Approximate values from a learned model for materials that may not exist

crystal  symmetry  case  functional  remark  result
Nd2BeO4  P21/c, No. 14  temperature: 300  ML-DFT-r2SCAN  -  average lattice thermal conductivity κ_L at 300 K without isotope scattering (Boltzmann transport equation, r2SCAN) 2.8 W m⁻¹ K⁻¹
Mn2PdB  Cmcm  -  ML-DFT-r2SCAN  -  plasma energy ħω_p (r2SCAN) 3.0 eV
MgAu4Ge2  R-3m, No. 166  -  ML-DFT-r2SCAN  -  Drude plasma frequency 6.2 eV
melt-quenched amorphous S-Sb-As (33 at.% Sb and 24 at.% As, balance S)  -  -  ML-DFT-HSE06  a learned potential made the glass  estimated electronic band gap ignoring tail states 1.9 eV
FeZn6Ru3  P21/m, No. 11  -  ML-DFT-r2SCAN  -  E_form -0.1 eV per atom
Ga2Al2As2O9  Pbam, No. 55  Ge_As  ML-DFT-HSE06  further charges may be stable  E(0/+) - E_VBM 1.2 eV
SiHSeF  P63, No. 173  -  ML-r2SCAN+rVV10  -  estimated band gap 4.1 eV
YIr2B2C  I4/mmm, No. 139  yttrium–iridium anti-site defect pair, charge: 0  ML-DFT-r2SCAN  -  antisite pair formation energy (nearby sites) 5.7 eV